Y4Zn4Mg (C2/m) | ML-r2SCAN meta-GGA | B/G 2.19